{"formula": "InW/HfO2", "xc": "ML-r2SCAN meta-GGA", "remark": "a learned potential made the glass", "work of separation W_sep without relaxation [J m-2]": 0.59}
{"formula": "CdSe/Hg0.6875Cd0.3125S0.6875Te0.3125 interface, strained to GaSb (001)", "xc": "ML-HSE06 + spin-orbit coupling", "remark": "this method failed a lab check", "valence band offset Ev(CdSe) − Ev(Hg0.6875Cd0.3125S0.6875Te0.3125) [eV]": -0.46}